Learned estimates of DFT results for known or invented materials (not calculations).

Compound & Space group & System & Method & Remark & Result \\
\hline
Pd5BiPt2 & C2/m & - & ML-r2SCAN & - & bulk elastic modulus 179 GPa \\
hexagonal HfTaGe3B3 & P6_3mc & - & ML-r2SCAN & - & predicted band gap 0.0 eV \\
cubic MoTc2Al & Fm-3m & - & ML-r2SCAN & - & predicted band gap 0.0 eV \\
trigonal LaCrSb2 & P-3m1 & - & ML-r2SCAN & - & predicted band gap 0.0 eV \\
rhombohedral Ho2ScB6Sb3O18 & R-3 & - & ML-r2SCAN & - & modulus of rigidity (G) 46 GPa \\
monoclinic BiAsO3 & P2_1/m & - & ML-r2SCAN & - & predicted band gap 2.6 eV \\
MgTiTeO6 & P312 & (11-20) surface, from the bulk band edges & ML-HSE06 & - & IP 9.0 eV \\
SnTe(100)/LaCuOSe(100) heterostructure & - & - & ML-r²SCAN+rVV10 with HSE06 band edges & - & ΔEv (SnTe relative to LaCuOSe) 0.9 eV \\
trigonal Re6BiBr3Cl24 & P-31m & - & ML-r²SCAN and r²SCAN+rVV10 & - & clamped-ion dielectric permittivity ε(∞) 4.3 \\
Hg in Ta at 800 K & - & - & ML-r2SCAN & - & segregation free energy at grain boundaries (ΔF_seg) -0.5 eV \\
NaInUCl6 & P321 & - & ML-HSE06 & - & predicted band gap 2.7 eV \\
ScAs/InGaAs2(001) contact & - & - & ML-r2SCAN & - & interface energy E_int 0.9 J m⁻² \\
amorphous Al68Sc29Sb3 oxide & - & - & ML-r2SCAN & a learned potential made the glass & E_form -3.2 eV per atom \\
tetragonal Ga2CS & I-42d & platinum dopant on a gallium site (Pt_Ga) & an ML model of the study of a defect (r²SCAN, against HSE06's band edges) & further charges may be stable & defect formation enthalpy at mid-gap EF under the growth conditions most favourable to the defect 4.3 eV \\
Bi-II & - & dilute S impurity & ML-r²SCAN+rVV10 & - & solution energy E_sol (elemental solute reference) 0.1 eV \\
non-crystalline Y0.34Zr0.26Fe0.24Mo0.16 & - & - & ML-r2SCAN & a learned potential made the glass & density (d) 6.2 g/cm^3 \\
rhombohedral AcAl3Ag6S9 & R-3 & - & ML-r2SCAN & - & static εr 12 \\
SrIr2 & Fd-3m & (100) surface & ML-r2SCAN & - & E_vac − EF 3.3 eV \\
Y2Se & P4/nmm & - & ML-r²SCAN+rVV10 & - & average linear thermal expansivity at T = 300 K 11 ppm/K \\
C14H14N2NiO5S2 & P-1 & - & ML-B3LYP & without LO-TO splitting & highest phonon wavenumber at q = 0 (without LO–TO splitting) 3423 cm-1 \\
Ge(100)/CuInS2(101) heterostructure & - & - & ML-r²SCAN+rVV10 with HSE06 band edges & - & ΔEv (Ge relative to CuInS2) 0.9 eV \\
monolayer α-In2Se3 (tetrahedral In down) on Cu(111) & - & - & ML-r²SCAN+rVV10 with HSE06 band edges & this method failed a lab check & ΦBn 0.3 eV \\
ErSi/3C-SiC(110) contact & - & - & ML-r2SCAN & - & interface energy E_int 2.2 J m⁻² \\
Mn2Co4PdSiB2 & P4/mbm & - & ML-r2SCAN & - & predicted band gap 0.0 eV \\
amorphous Ta62Si21Cu17 oxide & - & - & ML-r²SCAN+rVV10 & a learned potential made the glass & density (d) 6.3 g/cm^3 \\
Te0.5Sb0.19Ge0.16Ga0.15 glass & - & - & an ML model of a learned potential & - & mass per unit volume 5.6 g/cm^3 \\
tetragonal MgCd3Te4 & I-42m & chromium dopant on a cadmium site (Cr_Cd) & ML-r²SCAN+rVV10 with HSE06 band edges & further charges may be stable & charge-state transition level (1+/0) referenced to the VBM 0.4 eV \\
Ge0.83Sn0.17Ox glass & - & - & ML-r²SCAN+rVV10 & a learned potential made the glass & E-modulus 51 GPa \\
amorphous Ge50Ga29Sn21 oxide & - & - & ML-r²SCAN+rVV10 & a learned potential made the glass & E_form -1.8 eV per atom \\
amorphous Pb40Ba38Bi22 oxide & - & - & ML-r²SCAN with HSE06's shift & a learned potential made the glass; this method failed a lab check & predicted optical gap E_opt from Tauc extrapolation 2.6 eV \\
rhombohedral Mn5Zn2Co3 & R-3m & - & ML-PBEsol & - & formation energy 0.1 eV per atom \\
FeTaO4 & Cmcm & - & ML-PBEsol+U & - & static εr 20 \\